Learned estimates of DFT results (not first-principles results):

Task: estimate the ML-r²SCAN+rVV10 with HSE06 band edges result for Pbcn W2C(010) on Fm-3m MgO(100), fit 2 (remark: this method failed a lab check).
Answer: p-type Schottky barrier 4.12 eV